Estimates, from a fitted model

For each compound: ML-estimated band gap [electron volts]; ML-estimated highest zone-center phonon frequency [cm⁻¹]; ML-estimated electronic permittivity
Cs2AgBi0.19Sb0.81Br6 | 2.14 188 4.96
KInSi2S6 | 3.09 592 4.66
As2Te5 | 0.67 214 26.2
K7NbP4 | 1.58 384 5.2
K0.85Cs0.15LuS2 | 3.96 289 4.52
Hg3PSe4Br | 2.25 425 7.4
Eu4Cl0.01Br5.99O | 2.83 249 3.52
LiBi3PbS6 | 0.79 312 13.3
AlO2NCl4 | 3.80 1496 2.52
Cs3Sb1.11Bi0.89Cl9 | 2.81 311 3.66
Cd0.67Hg0.33Te | 0.68 156 8.7
KMg2Bi2As3O13 | 3.55 927 3.50
Ba2TbAl3Te8 | 1.73 340 6.5
Li2.85Na0.15Sb | 1.55 405 7.3
Cu3O | 1.45 529 8.4
In2TiTe4 | 0.25 259 13.2
BaGdCu0.98Ag0.02Se3 | 1.97 197 6.7
CsCu0.9Ag0.1As2Se8 | 1.39 308 7.2
TeS2Cl12 | 2.76 539 3.91
Nd2GdIO4 | 4.11 569 4.58
Zn0.6In2Cu0.4O4 | 2.51 676 4.20
Cs2AgSbI6 (cesium silver antimony iodide) | 1.76 151 6.2
La4V3Cu6Se6 | 0.52 264 11.1
Ag2PdS2 | 0.66 339 11.0
Sr2SiTe2.78Se1.22 | 1.72 404 6.4
CeDy0.05Er0.95S3 | 1.33 318 7.0
Bi3BSeO9 | 3.06 1127 4.56
Sr4NdAgSe6 | 2.35 196 6.0
Cs2IrO3 | 0.69 681 5.1
Cs2Sm4S7 | 2.79 304 5.0
Nb0.1Mo0.9S2 | 1.65 470 12.9
AgSc3As2Se2 | 0.65 290 10.3